Ru3Ni24P5 (100) in Pm-3m / ML-DFT (r2SCAN) / specific surface energy 2.13 J m⁻²
H23C31N3O7 (010) in P-1 / ML-DFT (r2SCAN) / specific surface energy 0.06 J m⁻²
SNbSi (001) in P4/nmm / ML-r2SCAN+rVV10 / specific surface energy 0.21 J m⁻²
Sc8FeCo3Si6Ge2 in P-1, (001) surface / ML-DFT (r2SCAN) / specific surface energy 1.50 J m⁻²
LiCu7In8S16 (101) in I-4 / ML-DFT (r2SCAN) / specific surface energy 0.53 J m⁻²
Zn3CdSn4As4P4 in R-3, (11-1) surface / ML-r2SCAN+rVV10 / specific surface energy 0.78 J m⁻²
RuC4O4 (101) in Ibam / ML-r2SCAN+U / specific surface energy 0.23 J m⁻²
Na2OsCdH6 (0001) in P-3m1 / ML-DFT (r2SCAN) / specific surface energy 0.21 J m⁻²
Li2MgSi4Se2S2 (01-12) in P-3m1 / ML-r2SCAN+rVV10 / specific surface energy 0.84 J m⁻²
LuRh3C (110) in Pm-3m / ML-DFT (r2SCAN) / specific surface energy 2.16 J m⁻²
Ho4TeO3 (100) in Pm-3m / ML-DFT (r2SCAN) / specific surface energy 0.64 J m⁻²
HfPd4PtAu4 (010) in Cmmm / ML-DFT (r2SCAN) / specific surface energy 0.94 J m⁻²
YPt4Ni6Au2 (112) in Immm / ML-DFT (r2SCAN) / specific surface energy 1.65 J m⁻²
Ti3Ru5Ge2 in I4/m, (130) surface / ML-DFT (r2SCAN) / specific surface energy 2.67 J m⁻²
Ac5Si3 (100) in I4/mcm / ML-DFT (r2SCAN) / specific surface energy 0.75 J m⁻²
Dy3GaPo2Te8Se2 (20-3) in C2/m / ML-DFT (r2SCAN) / specific surface energy 0.21 J m⁻²
CaFeAgSn3P7 (11-20) in R3 / ML-DFT (r2SCAN) / specific surface energy 0.68 J m⁻²
FeCoN (001) in Pnma / ML-DFT (r2SCAN) / specific surface energy 1.46 J m⁻²
SrCa3Sc2Sb2O12 in P1, (111) surface / ML-DFT (r2SCAN) / specific surface energy 1.50 J m⁻²
TlMn31S16 (02-21) in R-3m / ML-DFT (r2SCAN) / specific surface energy 0.76 J m⁻²
NdCrCoGe2 in P4/nmm, (102) surface / ML-DFT (PBEsol) / specific surface energy 1.56 J m⁻²
ordered CuSe0.5S0.5 (110) in P-4m2 / ML-r2SCAN+D4 / specific surface energy 0.54 J m⁻²
HfTaN2 (112) in I4/m / ML-DFT (r2SCAN) / specific surface energy 1.72 J m⁻²
BiIr3 in I-43m, (100) surface / ML-DFT (r2SCAN) / specific surface energy 1.16 J m⁻²
Al2Ti2O7 (20-1) in C2/m / ML-r2SCAN+U+rVV10 / specific surface energy 1.25 J m⁻²
K4Ra6Ni5Ir5O30 in P-3m1, (01-12) surface / ML-DFT (r2SCAN) / specific surface energy 0.74 J m⁻²
MgF2 (210) in Pm / ML-DFT (r2SCAN) / specific surface energy 0.72 J m⁻²
Pd2Sn in I4/mcm, (110) surface / ML-DFT (r2SCAN) / specific surface energy 1.16 J m⁻²
AgTbS2 (20-25) in R-3m / ML-r2SCAN+rVV10 / specific surface energy 0.62 J m⁻²
Fe14PdAu (111) in Fd-3m / ML-DFT (r2SCAN) / specific surface energy 2.21 J m⁻²
Gd4ZnGe (111) in F-43m / ML-DFT (r2SCAN) / specific surface energy 1.01 J m⁻²
beta-Zr2N2S (10-12) / ML-DFT (r2SCAN) / specific surface energy 1.73 J m⁻²